Properties predicted by machine learning for possibly hypothetical materials.

ML-r2SCAN gives ZnIn5Ga4 (C2/m, No. 12) a reflectance at 550 nm of 88.1 %.
ML-r2SCAN predicts that MnAl9Co10SnAu9 (P2/m) has a reflectance at 550 nm of 51.1 %.